Compound	Symmetry	System	Theory	Remark	Result
MgS0.125Se0.625Te0.25/In0.625Al0.375As0.8125Sb0.1875 on InP(001)	-	-	ML-HSE06 with spin–orbit coupling	this method failed a lab check	CBM of In₀.₆₂₅Al₀.₃₇₅As₀.₈₁₂₅Sb₀.₁₈₇₅ relative to MgS₀.₁₂₅Se₀.₆₂₅Te₀.₂₅ -0.66 eV
Al₁₃Si₂B₂P₁₅	Cc	-	ML-r2SCAN	-	εs 10.6
CdInPS	R3m	Sn dopant on an In site (Sn_{In})	ML-HSE06	further charges may be stable	ε(+/0) − Ev 1.57 eV
Ru2B3 on 4H-SiC(0001)	-	-	ML-r2SCAN	-	interface energy E_int 1.21 J m⁻²
R-3c AlF3(01-12) on I4/mmm Rb2HgO2(001)	-	-	ML-r²SCAN+rVV10 with HSE06 band edges	-	VBM of AlF₃ relative to Rb₂HgO₂ -7.06 eV
Nb₈CuAg₇HgPd₇O₃₂(100) slab	Ama2	-	ML-r2SCAN	-	ionization energy 5.22 eV
Cs₈As₂Te	Immm	-	ML-r²SCAN and r²SCAN+rVV10	-	high-frequency dielectric constant 5.66
SnGeSi2	I212121	temperature: 300	ML-r2SCAN	-	directionally averaged lattice thermal conductivity κl at 300 K for a monoisotopic composition (Peierls–Boltzmann equation, r2SCAN) 39 W/m·K
CaZn₂₆O₂₇(110) slab	F4̄3m	-	ML-r2SCAN	-	ionization energy 5.89 eV
Zn₇Cu₁₀Ni₂As	Pm	-	ML-r2SCAN	-	formation energy per atom -0.07 eV atom⁻¹
AgZr3S6	R-3	-	ML-r2SCAN	-	ωp 2.22 eV
selenium trioxide (SeO₃)	P2₁/c	neutral O vacancy (V_{O}), oxygen-rich environment	ML-r²SCAN+rVV10	-	formation enthalpy 0.65 eV